# Output of a DFT surrogate for real and hypothetical materials (not calculations)

- Fm-3m ZrC(100) on P63/mmc BN(0001): ML-r2SCAN+rVV10 interface dipole 0.55 eV